Within ML-HSE, CsRbTa2W2O12 (P-1, no. 2) is found to have an estimated lowest direct bandgap including spin-orbit interaction of 4.50 eV.
CsAcF4 (P4/mmm, no. 123) was studied in ML-HSE, where its estimated lowest direct bandgap including spin-orbit interaction equals 7.98 eV.
CuAsS (Pnma, no. 62) was studied in ML-HSE, where its estimated lowest direct bandgap including spin-orbit interaction equals 0.63 eV.
Within ML-r²SCAN, Ca3(SeO3)2I2 (C2/c, no. 15) is found to have an estimated lowest direct bandgap including spin-orbit interaction of 4.12 eV.
NH4ZrCaF7 (Pmna, no. 53) was studied in ML-HSE, where its estimated lowest direct bandgap including spin-orbit interaction equals 8.44 eV.
K2Ge2Se5 (C2/c) was studied in ML-HSE, where its estimated lowest direct bandgap including spin-orbit interaction equals 2.54 eV.
Within ML-r2SCAN+rVV10, Tl2CaMgBr6 (R-3, no. 148) is found to have an estimated lowest direct bandgap including spin-orbit interaction of 3.88 eV.
SbOI (P21/c, no. 14) was studied in ML-r²SCAN, where its estimated lowest direct bandgap including spin-orbit interaction equals 2.33 eV.
Within ML-GW (G₀W₀@r2SCAN), SrSeO4 (C2, no. 5) is found to have an estimated lowest direct bandgap including spin-orbit interaction of 7.45 eV.
Within ML-HSE, K3Tb(PO4)2 (P-3m1, no. 164) (remark: 4f levels left out) is found to have an estimated lowest direct bandgap including spin-orbit interaction of 6.87 eV.
LiThNS (R-3m) was studied in ML-r²SCAN, where its estimated lowest direct bandgap including spin-orbit interaction equals 2.66 eV.
Within ML-r2SCAN+rVV10, Be2ZnCdTe4 (P21/m) is found to have an estimated lowest direct bandgap including spin-orbit interaction of 1.81 eV.